Machine-learning estimates, not calculations

surrogate DFT (r2SCAN) gives migration of the N interstitial in Ga₂O₃ (No. 12) (β-phase, net charge 0) a migration barrier of 1.21 eV. ML-hybrid DFT (HSE06) gives migration of the Mn interstitial in Al₂O₃ (No. 12) (θ-phase, singly positive) a migration barrier of 0.36 eV. ML-predicted DFT (r2SCAN) gives Pd migration by the interstitial mechanism in TiO2 (I41/amd) (anatase, charge 0) a migration barrier of 0.94 eV. ML-hybrid DFT (HSE06) gives migration of the Cr interstitial in CdTe (triply positive) a migration barrier of 0.89 eV. ML-estimated DFT (r2SCAN) gives diffusion of Hf-site B via Hf vacancies in HfO₂ (No. 14) (monoclinic, net charge -5) a migration barrier of 2.67 eV. ML-estimated DFT (r2SCAN) gives N migration by the interstitial mechanism in GeO2 (P42/mnm) (rutile, charge +3) a migration barrier of 1.47 eV. ML-estimated DFT (r2SCAN) predicts that migration of the Hf interstitial in C (No. 227) (diamond-cubic, doubly positive) has a migration barrier of 2.46 eV. estimated DFT (r2SCAN) gives Cu migration by the interstitial mechanism in SnO2 (P42/mnm) (rutile, charge +3) a migration barrier of 0.56 eV. ML-DFT (r2SCAN) gives migration of the Zr interstitial in GeSi (No. 216) (ordered zinc-blende, doubly positive) a migration barrier of 1.93 eV. ML-predicted DFT (r2SCAN) gives migration of the Ge interstitial in Se₂W (No. 194) (bulk 2H, net charge 0) a migration barrier of 1.08 eV. ML-DFT (r2SCAN) gives I migration by the vacancy mechanism in TaC (Fm-3m) (rock-salt, on Ta's site, paired with a vacancy of Ta) a migration barrier of 5.09 eV. estimated DFT (r2SCAN) gives migration of the As interstitial in SeZn (singly negative) a migration barrier of 0.71 eV. ML-hybrid DFT (HSE06) predicts that diffusion of Si-site Y via Si vacancies in Si (triply positive) has a migration barrier of 2.24 eV. ML-predicted DFT (r2SCAN) gives diffusion of Si-site Co via Si vacancies in CSi (No. 216) (3C, singly positive) a migration barrier of 5.49 eV. surrogate DFT (r2SCAN) predicts that C migration by the vacancy mechanism in SnO (P4/nmm) (tetragonal, on O's site, paired with a vacancy of O, charge -2) has a migration barrier of 2.11 eV. ML-predicted hybrid DFT (HSE06) predicts that S migration by the interstitial mechanism in ZnTe (F-43m) (zinc-blende, charge +1) has a migration barrier of 0.69 eV. surrogate DFT (r2SCAN) predicts that S migration by the interstitial mechanism in GaAs (F-43m) (zinc-blende, charge +2) has a migration barrier of 1.1 eV. surrogate DFT (r2SCAN) predicts that As migration by the interstitial mechanism in ZrO2 (P42/nmc) (tetragonal, charge -1) has a migration barrier of 0.9 eV. ML-DFT (r2SCAN) gives migration of the I interstitial in O₄SiZr (No. 141) (zircon-type, singly negative) a migration barrier of 0.23 eV. ML-estimated DFT (r2SCAN) gives migration of the Sb interstitial in SZn (No. 216) (zinc-blende, singly positive) a migration barrier of 0.72 eV. ML-estimated DFT (r2SCAN) gives migration of the He interstitial in InP (doubly positive) a migration barrier of 1.06 eV. ML-estimated hybrid DFT (HSE06) predicts that Y migration by the vacancy mechanism in CaF2 (Fm-3m) (fluorite-type, on Ca's site, paired with a vacancy of Ca, charge -1) has a migration barrier of 2.78 eV. ML-estimated hybrid DFT (HSE06) gives migration of the Co interstitial in F₃Y (No. 62) (orthorhombic, triply positive) a migration barrier of 2.05 eV. ML-estimated hybrid DFT (HSE06) gives diffusion of Al-site Ba via Al vacancies in AlN (net charge -4) a migration barrier of 3.15 eV. ML-hybrid DFT (HSE06) gives diffusion of Zn-site Zr via Zn vacancies in OZn (net charge 0) a migration barrier of 1.54 eV. ML-predicted DFT (r2SCAN) gives migration of the Co interstitial in AlAs (net charge 0) a migration barrier of 0.43 eV. estimated DFT (r2SCAN) predicts that migration of the Nb interstitial in BN (No. 194) (hexagonal, triply positive) has a migration barrier of 0.78 eV. surrogate DFT (r2SCAN) gives migration of the Mn interstitial in HfO₄Si (No. 141) (zircon-type, triply positive) a migration barrier of 0.64 eV. surrogate hybrid DFT (HSE06) gives migration of the Hf interstitial in AsB (No. 216) (zinc-blende, singly positive) a migration barrier of 2.84 eV. estimated DFT (r2SCAN) predicts that migration of the Fe interstitial in In₂O₃ (No. 206) (bixbyite, net charge 0) has a migration barrier of 0.82 eV. estimated DFT (r2SCAN) gives migration of the Ta interstitial in BeO (No. 186) (wurtzite, net charge 0) a migration barrier of 1.43 eV. estimated DFT (r2SCAN) gives migration of the Mg interstitial in O₂Si (No. 154) (α-quartz, net charge 0) a migration barrier of 0.6 eV.